Surrogate-model predictions

* cubic Mo₃Ge (111) deposited on monoclinic TaSe₃ (101̄): ML-estimated r2SCAN+rVV10 interface separation energy 2 J m⁻²
* rhombohedral Al₂O₃ (0001) deposited on cubic CdTe (111)B: ML-estimated r2SCAN+rVV10 interface separation energy 0.94 J m⁻²
* Pm-3n W(111) on Pbcn W2C(101): ML-estimated r2SCAN+rVV10 interface separation energy 6.12 J m⁻²
* R-3m Sb2Te2Se(0001) on R-3m Bi2Te2S(0001): ML-estimated r2SCAN+rVV10 interface separation energy 0.32 J m⁻²
* tetragonal Zr₃Si (100) deposited on tetragonal Ta₂Se (001): ML-estimated r2SCAN+rVV10 interface separation energy 1.59 J m⁻²
* Mo-terminated MoB₂ (0001)–Al (001) interface: ML-estimated r2SCAN+rVV10 (remark: this method has passed no lab check, and failed one on pairs that react) work of interfacial separation per unit area 4.4 J m⁻²
* cubic Ba₃SnO (111) deposited on cubic GaP (111)B: ML-estimated r2SCAN+rVV10 (remark: this method failed a lab check: work of separation) interface separation energy 2.16 J m⁻²
* β-Ta₂N (101̄0) deposited on β-TeO₃ (011̄2): ML-estimated r2SCAN+rVV10 (remark: this method failed a lab check: work of separation) interface separation energy 7.59 J m⁻²
* P-421m AgYTe2(001) on I4/mmm Sr4As2O(001): ML-estimated r2SCAN+rVV10 interface separation energy 0.67 J m⁻²
* P4/mmm CuAu(110) on Pm-3m NbO(100): ML-estimated r2SCAN+rVV10 interface separation energy 3.22 J m⁻²
* CaZrO₃ (001)–Cu (001) interface: ML-estimated r2SCAN+rVV10 (remark: this method failed a lab check: a work of adhesion's change between two substrates) work of interfacial separation per unit area 1.14 J m⁻²
* L12 PaIr₃ (100) deposited on tetragonal La₂O₂Te (102): ML-estimated r2SCAN+rVV10 (remark: this method failed a lab check: work of separation) interface separation energy 1.63 J m⁻²
* cubic NiAl (111) deposited on cubic InP (111)B: ML-estimated r2SCAN+rVV10 (remark: this method failed a lab check: work of separation) interface separation energy 2.69 J m⁻²
* MAX-phase Ti₂GaN (0001) deposited on trigonal Mg₄Ta₂O₉ (0001): ML-estimated r2SCAN+rVV10 (remark: this method failed a lab check: work of separation) interface separation energy 2.52 J m⁻²
* tetragonal HfH₂ (101) deposited on monoclinic InGa₃N₄ (010) [wurtzite (11-20)]: ML-estimated r2SCAN+rVV10 (remark: this method failed a lab check: work of separation) interface separation energy 2.37 J m⁻²
* hexagonal Pt₂Ge (101̄1) deposited on β-Mn-type Mo₃Al₂C (100): ML-estimated r2SCAN+rVV10 interface separation energy 3.82 J m⁻²
* B1 ErAs (100) deposited on orthorhombic GeSe (001): ML-estimated r2SCAN+rVV10 (remark: this method failed a lab check: work of separation) interface separation energy 0.49 J m⁻²
* Si-terminated La₂SiO₅ (010)–Mo (110) interface: ML-estimated r2SCAN+rVV10 (remark: this method failed a lab check: a work of adhesion's change between two substrates) work of interfacial separation per unit area 1.35 J m⁻²
* Cu3Au-type VIr₃ (110) deposited on cubic YMg (110): ML-estimated r2SCAN+rVV10 interface separation energy 4.63 J m⁻²
* α-CaF₂ (111) deposited on cubic RbF (100): ML-estimated r2SCAN+rVV10 interface separation energy 0.26 J m⁻²
* rhombohedral Zr₃O (101̄1) deposited on antifluorite Rh₂P (100): ML-estimated r2SCAN+rVV10 interface separation energy 4.75 J m⁻²
* hexagonal WC (112̄0) deposited on cubic Rb₂PtCl₆ (110): ML-estimated r2SCAN+rVV10 (remark: this method failed a lab check: work of separation) interface separation energy 1.2 J m⁻²
* AlB2-type ThNi₂ (0001) deposited on rhombohedral RbSmS₂ (0001): ML-estimated r2SCAN+rVV10 (remark: this method failed a lab check: work of separation) interface separation energy 0.49 J m⁻²
* Imm2 Cu2SnTe3(010) on Cc Ga2Se3(010): ML-estimated r2SCAN+rVV10 (remark: this method failed a lab check: work of separation) interface separation energy 0.36 J m⁻²